amorphous Y55Zr45 oxide
functional: ML-r2SCAN+rVV10
remark: a learned potential made the glass
density: 5.31 g cm⁻³